# A fitted model's guesses for possibly hypothetical materials (not first-principles results)

* MgO6Sr2W in P21/c, No. 14: ML-r2SCAN mh 3.4 m_0
* GaInMnO4 in Imma, No. 74: ML-r2SCAN+U mh 2.47 m_0
* BiBr6CdCs in Pbam, No. 55: ML-r2SCAN+rVV10 mh 4.3 m_0
* AsBaBeFO4 in P-1, No. 2: ML-r2SCAN mh 7.7 m_0
* C22H16Ni2 in P-1, No. 2: ML-r2SCAN+rVV10 mh 4.9 m_0
* Tl3SnBr6 in Cm: ML-r2SCAN+rVV10 mh 1.46 m_0
* CaCe2O2S2 in C2/m, No. 12: ML-r2SCAN mh 37 m_0
* Na5S4Y in Immm, No. 71: ML-r2SCAN mh 1.32 m_0
* AgAs2O8V in C2/m, No. 12: ML-r2SCAN mh 4.1 m_0
* Ca2CoHfS6 in P21/c, No. 14: ML-r2SCAN+U mh 1.88 m_0
* Ba6NaLaZr3Ti3S20 in R3: ML-r2SCAN mh 1.23 m_0
* LuHf2Pt3Sn2Bi in Imm2: ML-r2SCAN mh 0.51 m_0
* Ba2PuPoO6 in C2/m: ML-r2SCAN mh 1.65 m_0
* AlCl10LiPu in P-31m, No. 162: ML-r2SCAN+rVV10 mh 5.2 m_0
* GeO2S10Sn2Tl4 in P-1, No. 2: ML-r2SCAN+rVV10 mh 1.56 m_0
* AlGaHgO4 in Imma, No. 74: ML-r2SCAN, without spin-orbit coupling, averaged at 300 K, over all directions direction-averaged hole mass 1.69 m_0
* H12O8Pb10 in P-1, No. 2: ML-r2SCAN+rVV10 mh 2.06 m_0
* As4K7Ta in Pmn21, No. 31: ML-r2SCAN+rVV10 mh 5.1 m_0
* Sc3Te6Y in P21/c, No. 14: ML-r2SCAN+rVV10 mh 0.36 m_0
* C12H16F6N2O4V2 in P-1: ML-r2SCAN+rVV10 mh 21.1 m_0
* AsBaInO5 in P3121, No. 152: ML-r2SCAN mh 3.3 m_0
* ZnH38C21O13 in P21: ML-r2SCAN+rVV10 mh 12.9 m_0
* Br8Ca2InPu in P-1, No. 2: ML-r2SCAN+rVV10 mh 5.0 m_0
* I6Mg2Ni in P-31m, No. 162: ML-r2SCAN+U+rVV10 mh 1.39 m_0